{"formula": "Ga₀.₇₅In₀.₂₅P/Ge₀.₁₅₆₂₅Si₀.₈₄₃₇₅ heterostructure, (110) orientation, at the in-plane lattice constant of Ge", "xc": "ML-HSE06 + SOC", "remark": "this method failed a lab check", "Ev(In₀.₂₅Ga₀.₇₅P) - Ev(Si₀.₈₄₃₇₅Ge₀.₁₅₆₂₅) [eV]": -0.39}
{"formula": "a-Sr₂₆.₁Si₁₈.₉O₃₇.₄N₁₇.₆", "xc": "an ML model of a learned potential", "volumetric mass density [g/cm³]": 3.90}
{"formula": "TiCu2Pd7Au2", "sg": "I-4m2", "xc": "ML-r2SCAN meta-GGA", "E_f [eV atom⁻¹]": -0.29}
{"formula": "Al2SnO4", "sg": "Ama2", "case": "(010) surface, from the bulk band edges", "xc": "ML-HSE06 hybrid DFT", "ionization potential (IP) [eV]": 7.14}
{"formula": "BaPt2Pb2", "sg": "P21/m", "xc": "ML-r2SCAN meta-GGA", "unscreened plasma frequency [eV]": 3.70}
{"formula": "Ga₂GeTe", "sg": "#115", "case": "Ge self-interstitial (Geᵢ)", "xc": "ML-DD-RSH-CAM", "remark": "further charges may be stable", "trap level Et − Ev (0/+1) [eV]": 0.49}
{"formula": "PbSeBr₆", "sg": "#15", "xc": "ML-r2SCAN+rVV10", "conduction-band effective mass [m_e]": 1.37}
{"formula": "Ca₃AsS₄", "sg": "#215", "xc": "ML-r2SCAN meta-GGA", "unscreened plasma frequency [eV]": 1.81}